C₄H₄CuFN₂S (P1̄, no. 2) / ML-r2SCAN+rVV10 / longitudinal elastic wave velocity (vl) 3.78 km s⁻¹
MgTiMnBeB₄₈ (I4/mmm, no. 139) / ML-r²SCAN / longitudinal elastic wave velocity (vl) 10.50 km s⁻¹
Sc₆In₅Hf (Cmmm, no. 65) / ML-r²SCAN / longitudinal elastic wave velocity (vl) 4.38 km s⁻¹
Sc4SnP (P4/mmm) / ML-r²SCAN / longitudinal elastic wave velocity (vl) 5.83 km s⁻¹
TiCo₃Si₂C₂ (P3m1, no. 156) / ML-r²SCAN / longitudinal elastic wave velocity (vl) 7.99 km s⁻¹
Pd₂AuRh₃ (Fddd, no. 70) / ML-r²SCAN / longitudinal elastic wave velocity (vl) 4.79 km s⁻¹
In₂Ni₆AgPd₁₂Au₃ (P1̄, no. 2) / ML-r²SCAN / longitudinal elastic wave velocity (vl) 4.38 km s⁻¹
LaZrScAl6Ir2 (P4/nmm) / ML-r²SCAN / longitudinal elastic wave velocity (vl) 5.34 km s⁻¹